Crystal & Space group & Case & Functional & Remark & Result \\
\hline
BaAgSeF & P4/nmm & (100) surface, from the bulk band edges & ML-DFT (r2SCAN) & - & ionization potential 4.13 eV \\
intermetallic BaSrRhIn & R3m & (0001) face & ML-r2SCAN+rVV10 & - & surface energy 0.30 J/m² \\
1L Bi2Te3/Ag(100) interface & - & - & ML-r2SCAN+rVV10 with HSE06 band edges & this method failed a lab check & electron barrier -0.81 eV \\
beryllium aluminum oxide Be2Al2O5 & C222_1 & - & ML-hybrid DFT (HSE06) & - & static permittivity 8.3 \\
AgMn deposited on a-HfO2, with 2 interfacial O atoms per nm² & - & - & ML-DFT (r2SCAN) & a learned potential made the glass & unrelaxed work of separation 1.69 J/m² \\
InAs0.4375P0.5625/In0.5Al0.5As on InP(110) & - & - & ML-HSE06 + SOC & this method failed a lab check & hole barrier from the first layer into the second 0.12 eV \\
amorphous Mg0.39Y0.36Ti0.18Si0.07O1.43 & - & - & an ML model of a learned potential & - & density 4.17 g/cm³ \\
AcAg3 & I4/mmm & (101) surface & ML-DFT (r2SCAN) & - & surface energy 0.83 J/m² \\
amorphous S0.82As0.12Si0.06 & - & - & ML-r2SCAN+D3 & a learned potential made the glass & formation energy -0.09 eV/atom \\
amorphous silicon calcium oxynitride (Si0.92Ca0.08O0.274N1.097) & - & - & ML-r2SCAN with HSE06's shift & a learned potential made the glass; this method failed a lab check & estimated Tauc gap 4.71 eV \\
La2CdB10O19 & C2 & - & ML-DFT (r2SCAN) & - & static permittivity 8.6 \\
Fr6ScAl6Sb5P4 & P2_1/m & - & ML-r2SCAN+rVV10 & - & hole mass 0.69 m_e \\
strontium beryllium nitride Sr2BeN2 & I4/mmm & - & ML-DFT (r2SCAN) & - & bulk modulus 72 GPa \\
BaMoO4 & I41/a & - & ML-DFT (r2SCAN) & - & mean lattice thermal conductivity with one isotope of each element at 300 K by the Boltzmann equation in r2SCAN 2.56 W/(m K) \\
intermetallic Mg2Ag5Zn5 & C2/m & - & ML-r2SCAN+rVV10 & - & shear modulus 29.8 GPa \\
SrGe4O9 & C2 & (131) surface & ML-DFT (r2SCAN) & - & ionization potential 7.06 eV \\